Properties predicted by machine learning for possibly hypothetical materials (not simulated directly):

Q: What does ML-r2SCAN+rVV10 with HSE06 band edges give for F-43m SiC(110) on Fd-3m ZnGa2O4(110)?
A: The valence offset (film less substrate) is 2.20 eV.

Task: estimate the ML-r2SCAN with HSE06 band edges result for Pt_Ca in Ca3 Mg1 O4 (space group Cmmm, orthorhombic) (in the growth regime where the defect forms most readily) (remark: further charges may be stable).
Answer: formation energy with Fermi level in mid gap 1.62 eV

Task: estimate the ML-DFT-HSE06 result for Ca1 Cu1 F6 Zn1 (space group Pm, monoclinic).
Answer: electronic permittivity 2.22

Q: What does ML-DFT-r2SCAN give for Ca0.31Al0.24Si0.23Ge0.22Ox glass (remark: a learned potential made the glass)?
A: The static dielectric constant is 8.5.

Q: What does ML-r2SCAN+rVV10 give for Li2ZrF6(10-10) (P-31m) on PbTiO3(110) (Pm-3m) (remark: this method failed a lab check)?
A: The work of separation is 0.79 J/m².

Q: What does ML-r2SCAN+rVV10 give for Si–Te–Se–S glass (11 at.% Si, 15 at.% Te, 17 at.% Se and 57 at.% S) (remark: a learned potential made the glass)?
A: The Young's modulus is 12.8 GPa.

Task: estimate the ML-r2SCAN+rVV10 with HSE06 band edges result for P63mc ZnO(11-20) on P-4m2 InGaP2(100) [zincblende (110)].
Answer: valence offset (film less substrate) -1.69 eV

Q: What does ML-HSE06 + spin-orbit coupling give for an In0.4375Al0.25Ga0.3125P/In0.0625Al0.3125Ga0.625As heterostructure, (001) orientation, at the in-plane lattice constant of GaAs (remark: this method failed a lab check)?
A: The hole barrier from the first layer into the second is -0.48 eV.

Q: What does ML-PBEsol + spin-orbit coupling give for Ce6 Ge9 Hf1 Pt2 (space group I4mm, tetragonal)?
A: The phonon-limited resistivity at 300 K is 115 μΩ cm.

Q: What does ML-DFT-r2SCAN give for Al1 F5 Mg1(10-2) (space group C2/c, monoclinic) (from the bulk band edges)?
A: The ionization energy is 10.15 eV.

Q: What does ML-r2SCAN+rVV10 with HSE06 band edges give for P63/mmc Re(10-11) on R-3m YOF(0001), fit 2 (remark: this method failed a lab check)?
A: The electron barrier is 2.90 eV.

Task: estimate the ML-r2SCAN+rVV10 with HSE06 band edges result for Ag_i in As1 Ca1 Na1 (space group P-6m2, hexagonal) (in the growth regime where the defect forms most readily) (remark: further charges may be stable).
Answer: formation energy with Fermi level in mid gap 1.68 eV